Neural-network predictions for possibly hypothetical materials (not simulated directly)

Calculations on SbSO₃F (P2₁/m) with ML-r2SCAN+rVV10 yield an estimated electronic band gap of 4.20 eV.
Calculations on arsenic-selenium-sulfur glass (7 at.% As, 73 at.% Se and 20 at.% S) with ML-r2SCAN (remark: a learned potential made the glass) yield an ε(0) of 7.5.
With ML-HSE06, we obtain for a S-for-P substitution in AgCaP (P6₃/mmc) (remark: further charges may be stable) a (0/+) defect level above the top of the valence band of 0.68 eV.
Calculations on a C-for-O substitution in LN (R3c) with ML-r2SCAN with HSE06 band edges (remark: further charges may be stable) yield a (0/+) defect level above the top of the valence band of 3.56 eV.
With ML-r2SCAN, we obtain for sodium-indium-sulfur glass (31 at.% Na, 15 at.% In and 54 at.% S) (remark: a learned potential made the glass) an ε(0) of 11.7.
With ML-r2SCAN, we obtain for potassium metagallate (R3̄m) a direction-averaged coefficient of linear thermal expansion (CLTE) at room temperature of 14.0 10⁻⁶/K.
With ML-r2SCAN+U, we obtain for YbK₂Sb₃P₇O₂₄ (Cm) a hole effective mass of 38 m_e.
Calculations on AgRb₂SbSe₄ (I222) (300 K) with ML-r2SCAN+rVV10 yield an isotopically pure κph of 0.44 W/m·K.
With ML-r2SCAN+rVV10, we obtain for ZnGe₂P₂ (P4̄) (300 K) an isotopically pure κph of 25.8 W/m·K.
Calculations on La₂Sb₂Se (R3̄m) with ML-r2SCAN+rVV10 yield a shear elastic modulus of 24.9 GPa.
Calculations on a (001)-oriented surface of TaVSe (P4/nmm) with ML-RPBE yield a H adsorption energy (RPBE) of 0.63 eV.
Calculations on Ga₂Mg₆O₉ (P3̄1m) with ML-r2SCAN+U yield a formation enthalpy of -2.73 eV atom⁻¹.
Calculations on Ga₁₄Y₂₁Ca₂C (Immm) with ML-r2SCAN yield a bare plasma frequency ωpl of 1.30 eV.
Calculations on Mg₃InDy₂ (P4/mmm) with ML-r2SCAN yield an electron-phonon resistivity at 300 K of 26.8 micro-ohm cm.
With ML-r2SCAN with HSE06 band edges, we obtain for a native W interstitial in W₂Al₃Na₃O₁₂ (Ia3̄d) (remark: further charges may be stable) a (-/0) defect level above the top of the valence band of 4.38 eV.
With ML-r2SCAN, we obtain for AgCoZr₂C (P1̄) a shear elastic modulus of 59 GPa.
Calculations on Ga on Si's site in SiS2 (Ibam) with ML-DD-RSH-CAM (remark: further charges may be stable) yield a (-/0) defect level above the top of the valence band of 1.34 eV.
With ML-r2SCAN, we obtain for LuSbO₄ (I4₁/a) a static εr of 16.3.
With ML-r2SCAN+rVV10, we obtain for C18H28Cl4N4O10W2Zn (P-1) a hole effective mass of 11.8 m_e.
Calculations on UY₂Li₃Se₆ (P6₃/mmc) with ML-r2SCAN yield a Tr(κL)/3 of the isotopically pure material at room temperature (BTE, r2SCAN functional) of 2.38 W/m·K.
With ML-r2SCAN, we obtain for a (112̄)-oriented surface of Au₄Sr₈Ba (C2/m) an E_vac − EF of 2.60 eV.
Calculations on Na₃RbB₃H₁₂Br (Cmcm) with ML-r2SCAN+rVV10 yield a bulk modulus B of 21.2 GPa.
With ML-r2SCAN with HSE06 band edges, we obtain for Ti on Al's site in Ca3Al2N4 (C2/c) (remark: further charges may be stable) a (0/+) defect level above the top of the valence band of 3.13 eV.
Calculations on BaCa4O5 (C2/m) (at 300 K) with ML-r2SCAN yield an isotopically pure κph of 3.7 W/m·K.